Please note that all values here are machine-learned estimates of the indicated method's results, not actual calculations or measurements. Some random noise has been added.

For Cr(110) on Ta2C(01-12) (anti-CdI2 structure) with 1/4 ML of N trapped beneath the film (remark: not checked against measurements), the ML-r2SCAN relaxed separation work is 3.9 J/m².
The short answer is that the ML-r2SCAN+rVV10 relaxed adhesion energy (work per area to split the interface, minimized over which surface keeps the impurity) for the Sb(0001)/fluorite-type CoSi2(110) interface with 2.5e14 atoms/cm² of C (remark: this method has passed no lab check, and failed one on pairs that react) is 1.4 J/m2.
Checked the ML-r2SCAN work of adhesion (energy per area to part the interface into relaxed surfaces, leaving the impurity where the energy is lower) for Ir(001) bonded to zircon-type YVO4(100) with 9.0e14 atoms/cm² of Cr in between (remark: not checked against measurements) and got about 1.4 J/m².
In ML-r2SCAN, the separation energy per unit area (after relaxation, impurity kept on the side that minimizes the energy) associated with Pt(001)/berlinite-type GaPO4(01-12) with N at a dose of 6.0e14 cm^-2 between film and substrate (remark: not checked against measurements) is 0.0 J/m².
In this work, the relaxed work of separation for the interface between W(110) and rutile-type IrO2(100) containing 0.83 ML of H (remark: this method has passed no lab check, and failed one on pairs that react) at the ML-r2SCAN+rVV10 level is 3.5 J/m².
This section concerns a film of Au(001) on MoB2(10-14) (rhombohedral MoB2 structure) with 1.3e15 C atoms per square centimetre at the interface (remark: this method has passed no lab check, and failed one on pairs that react), whose relaxed work of adhesion in ML-r2SCAN+rVV10 is 1.1 J/m2.
In ML-r2SCAN+rVV10, the relaxed work of adhesion associated with the CuZn(110)/TaN(001) (rock salt structure) boundary decorated with Cl at a coverage of 0.60 ML (remark: this method has passed no lab check, and failed one on pairs that react) is 0.88 J/m².
Applied to a film of Rh(111) on rock salt-type TiN(001) with N at a coverage of 0.33 ML at the interface (remark: this method has passed no lab check, and failed one on pairs that react), ML-r2SCAN+rVV10 gives the interfacial work of separation as about 1.60 J/m2.
Within the ML-r2SCAN approximation, the relaxed adhesion energy (work per area to split the interface, minimized over which surface keeps the impurity) for In(101) deposited over Ti at a dose of 1.3e15 cm^-2 on wurtzite-type ZnO(11-20) (remark: not checked against measurements) takes the value 0.8 J/m2.
Turning to the Ir(001)/IrO2(101) (rutile structure) stack with C at a coverage of 0.80 ML between the layers (remark: not checked against measurements), the ML-r2SCAN relaxed separation work (lower of the values for leaving the impurity on the film or on the substrate) amounts to about 2.9 J/m2.
The ML-r2SCAN+rVV10 separation energy per unit area (after relaxation, impurity kept on the side that minimizes the energy) for a film of Co(0001) on VB(111) (CrB structure) with 5.7 atoms/nm² of H at the interface (remark: this method has passed no lab check, and failed one on pairs that react) is 3.9 J/m².
For the interfacial work of separation (both surfaces relaxed, impurity retained by the one that binds it more strongly) of a layer of Au(111) on a substrate of rhombohedral trifluoride-type AlF3(11-20) with 11.6 atoms/nm² of Cl sandwiched between them (remark: this method failed a lab check: a work of adhesion's change between two substrates), ML-r2SCAN+rVV10 yields about 0.24 J/m2.
